Surrogate-model predictions

| compound | method | remark | work of separation [J/m²] |
|---|---|---|---|
| hexagonal BN(0001)/Ca2Ge(100) stack | ML-predicted r²SCAN+rVV10 | - | 0.32 |
| P-6m2 MoP(10-11) on P63/mmc Zn(10-10) | ML-predicted r²SCAN+rVV10 | - | 2.51 |
| Ni(100)/SnO(001) stack | ML-predicted r²SCAN+rVV10 | this method failed a lab check: work of separation | 1.99 |
| Nb3Pt(110)/Fe(100) stack | ML-predicted r²SCAN+rVV10 | - | 4.96 |
| Pt(110)/rhombohedral LaAlO3(01-12) stack | ML-predicted r²SCAN+rVV10 | this method failed a lab check: work of separation | 1.93 |
| ZrB2(11-20)/FePt(001) stack | ML-predicted r²SCAN+rVV10 | - | 4.43 |
| TbMg(100)/YScO3(100) stack | ML-predicted r²SCAN+rVV10 | this method failed a lab check: work of separation | 1.86 |
| PdCoO2(01-12)/YH2(111) stack | ML-predicted r²SCAN+rVV10 | - | 2.75 |
| InPO4(011)/CaWO4(001) stack | ML-predicted r²SCAN+rVV10 | - | 1.18 |
| Sr2Nb5O9(001)/Al(110) stack | ML-predicted r²SCAN+rVV10 | - | 1.58 |
| Sb(0001) on N-ended Ti3AlN(001) (antiperovskite structure) | ML-predicted r²SCAN+rVV10 | this method has passed no lab check, and failed one on pairs that react | 1.87 |
| TmMg(110)/Ta(110) stack | ML-predicted r²SCAN+rVV10 | - | 3.14 |
| Li3TaO4(001)/ZnGa2O4(100) stack | ML-predicted r²SCAN+rVV10 | - | 1.62 |
| Ta(110)/Ge2ON2(110) stack | ML-predicted r²SCAN+rVV10 | this method failed a lab check: work of separation | 2.87 |
| Sr2PdO3(001)/ScAl3C3(0001) stack | ML-predicted r²SCAN+rVV10 | - | 1.74 |
| Mo-terminated Mo3Si(001) with a Nb(110) overlayer | ML-predicted r²SCAN+rVV10 | this method has passed no lab check, and failed one on pairs that react | 4.31 |
| Pm-3m SrMg(110) on P4/nmm TaMoN(001) | ML-predicted r²SCAN+rVV10 | - | 1.51 |
| BaSnO3(110)/TiPtGe(100) stack | ML-predicted r²SCAN+rVV10 | - | 2.53 |
| Cmcm ZrGe2(001) on Pbcn V2C(110) | ML-predicted r²SCAN+rVV10 | - | 4.05 |
| Pa-3 SrN2O6(110) on F-43m HfPdSn(110) | ML-predicted r²SCAN+rVV10 | - | 1.83 |
| LaCu2(10-10)/NaCl(110) stack | ML-predicted r²SCAN+rVV10 | this method failed a lab check: work of separation | 0.53 |
| Fm-3m Pb(111) on Immm Ti3B4(001) | ML-predicted r²SCAN+rVV10 | - | 2.12 |
| Li(110)/SrN6(011) stack | ML-predicted r²SCAN+rVV10 | this method failed a lab check: work of separation | 0.74 |
| Nb3Al2C(110)/PbS(110) stack | ML-predicted r²SCAN+rVV10 | this method failed a lab check: work of separation | 1.86 |
| Mg(0001)/OsAs2(010) stack | ML-predicted r²SCAN+rVV10 | this method failed a lab check: work of separation | 2.05 |
| MoP2(010)/Ge(111) stack | ML-predicted r²SCAN+rVV10 | this method failed a lab check: work of separation | 1.5 |
| CaZrO3(001) with a Mg(0001) overlayer | ML-predicted r²SCAN+rVV10 | this method failed a lab check: a work of adhesion's change between two substrates | 0.95 |
| LaInO3(010) with a Tl(0001) overlayer | ML-predicted r²SCAN+rVV10 | this method failed a lab check: a work of adhesion's change between two substrates | 1.7 |
| InF3(0001)/TeO3(10-11) stack | ML-predicted r²SCAN+rVV10 | - | 0.95 |
| PbF2(111) with a RuAl(110) overlayer | ML-predicted r²SCAN+rVV10 | this method failed a lab check: a work of adhesion's change between two substrates | 0.98 |
| ZnCl2(100)/CaMg2As2(0001) stack | ML-predicted r²SCAN+rVV10 | - | 0.84 |
| R-3m Bi3Se4(0001) on P63/mmc Mg(10-11) | ML-predicted r²SCAN+rVV10 | - | 1.89 |